ML-r²SCAN+rVV10 gives Th3Bi2Ge (C2/m) an energy of formation of -0.86 eV per atom.
ML-DFT (r2SCAN) gives HoCrB4 (Pbam) a shear modulus of 219 GPa.
ML-r²SCAN+rVV10 predicts that GeSb2Te4 (0001) on a MoB (001) substrate (remark: this method failed a lab check) has a work of separation of 1.00 J/m².
ML-DFT (r2SCAN) gives Tb2Zn3Ge5 (Ama2) a shear modulus of 40.5 GPa.
ML-DFT (r2SCAN) gives Th2ZrO6 (C2/c) a static permittivity of 22.1.
ML-DFT (r2SCAN) gives UPaMoO6 (P-6m2) an electronic permittivity of 8.4.
ML-r²SCAN+rVV10 predicts that glassy B2O3–Al2O3–GeO2 (53.4 mol% B2O3, 19 mol% Al2O3, 27.6 mol% GeO2) (remark: a learned potential made the glass) has a formation energy of -2.49 eV/atom.
ML-r²SCAN+rVV10 predicts that the (130) surface of Cd2PrSbS2 (Cmc21) (remark: 4f levels left out) has an ionization potential of 4.74 eV.